Surrogate-model predictions

Pm-3m LaAlO3(110) on F-43m CdTe(110) was studied in ML-r²SCAN+rVV10, where its ideal work of separation (W_sep) equals 0.46 J/m2.
the delafossite PtCoO2(11-20)/orthorhombic AuSn4(010) interface was studied in ML-r²SCAN+rVV10, where its ideal work of separation (W_sep) equals 1.73 J/m2.
Within ML-r²SCAN+rVV10, the orthorhombic BaPd(010)/bcc Na(100) interface is found to have an ideal work of separation (W_sep) of 0.45 J/m2.
Within ML-r²SCAN+rVV10, the tetragonal V5Si3(101)/fcc Rh(111) interface is found to have an ideal work of separation (W_sep) of 5.54 J/m2.
Within ML-r²SCAN+rVV10, a Fe(110)/Na2O(110) stack (remark: this method failed a lab check: a work of adhesion's change between two substrates) is found to have a separation work of 1.43 J/m2.
the TaN(10-10) (P-6m2)/cubic SiC2N4(100) interface was studied in ML-r²SCAN+rVV10 (remark: this method failed a lab check: work of separation), where its ideal work of separation (W_sep) equals 1.42 J/m2.
a CuZn(110)/zinc blende-structured BN(110) stack was studied in ML-r²SCAN+rVV10 (remark: this method failed its lab check), where its separation work equals 1.07 J/m2.
Within ML-r²SCAN+rVV10, the fcc Au(110)/orthorhombic Ag5SbS4(110) interface (remark: this method failed a lab check: work of separation) is found to have an ideal work of separation (W_sep) of 1.18 J/m2.
Within ML-r²SCAN+rVV10, the tetragonal ZrSiS(001)/orthorhombic SrZrO3(010) interface (remark: this method failed a lab check: work of separation) is found to have an ideal work of separation (W_sep) of 0.68 J/m2.
Within ML-r²SCAN+rVV10, P6/mmm FeSn(20-21) on Pbcm TlF(100) (remark: this method failed a lab check: work of separation) is found to have an ideal work of separation (W_sep) of 0.34 J/m2.
a Nb(110)/MoSi-terminated Mo3Si(001) stack was studied in ML-r²SCAN+rVV10 (remark: this method has passed no lab check, and failed one on pairs that react), where its separation work equals 4.51 J/m2.
the tetragonal Mo3B2(100)/rutile IrO2(100) interface was studied in ML-r²SCAN+rVV10, where its ideal work of separation (W_sep) equals 4.18 J/m2.
Sr(111) on TiC(110) (rock salt structure) was studied in ML-r²SCAN+rVV10 (remark: this method has passed no lab check, and failed one on pairs that react), where its separation work equals 2.41 J/m2.
Within ML-r²SCAN+rVV10, R-3c PrAlO3(01-12) on I-4 ZnAl2Te4(100) is found to have an ideal work of separation (W_sep) of 0.56 J/m2.
the cubic NaCl(100)/α-Bi2Ti4O11(100) interface was studied in ML-r²SCAN+rVV10, where its ideal work of separation (W_sep) equals 0.22 J/m2.
P63/mmc La(0001) on Pm-3m Ba3SnO(111) was studied in ML-r²SCAN+rVV10, where its ideal work of separation (W_sep) equals 1.62 J/m2.
the bcc Li(100)/cubic RhSi(100) interface was studied in ML-r²SCAN+rVV10, where its ideal work of separation (W_sep) equals 2.15 J/m2.
the bcc Li(100)/CsCl-type YbPd(110) interface was studied in ML-r²SCAN+rVV10, where its ideal work of separation (W_sep) equals 1.33 J/m2.
Within ML-r²SCAN+rVV10, R-3m Y2C(0001) on C2/m NbTe2(20-1) is found to have an ideal work of separation (W_sep) of 2.6 J/m2.
the tetragonal Zr3Ge(100)/hexagonal CuAlO2(10-10) interface was studied in ML-r²SCAN+rVV10 (remark: this method failed a lab check: work of separation), where its ideal work of separation (W_sep) equals 2.07 J/m2.
Within ML-r²SCAN+rVV10, the cubic Co2MnSi(111)/D03 Fe3Al(111) interface is found to have an ideal work of separation (W_sep) of 6.23 J/m2.
the hexagonal Ti(10-11)/α-Ti2Se(010) interface was studied in ML-r²SCAN+rVV10, where its ideal work of separation (W_sep) equals 3.66 J/m2.
a Zr(0001)/RhSi(001) stack was studied in ML-r²SCAN+rVV10 (remark: this method has passed no lab check, and failed one on pairs that react), where its separation work equals 3.97 J/m2.
the hexagonal MnBi(10-10)/tetragonal CuInSe2(110) interface was studied in ML-r²SCAN+rVV10 (remark: this method failed a lab check: work of separation), where its ideal work of separation (W_sep) equals 1.08 J/m2.